Surrogate-model predictions

beta-gallium sesquioxide, Mo-for-Ga substitution adjacent to a Na-for-Ga substitution
functional: estimated HSE06
remark: shallow levels aren't counted
transition level above valence band (+1/0): 1.85 eV

4H-carborundum, N diffusing interstitially, 2- charge state
functional: ML-r2SCAN
migration barrier: 2.17 eV

elemental silicon (Si), interstitial Mn atom adjacent to an interstitial Ni atom
functional: ML-predicted HSE06
binding energy (positive if they attract) (Fermi level at mid-gap): 0.32 eV

ferroelectric orthorhombic hafnium(IV) oxide, Li-for-Hf substitution adjacent to an interstitial Fe atom
functional: estimated HSE06
remark: shallow levels aren't counted
transition level above valence band (-1/-2): 3.54 eV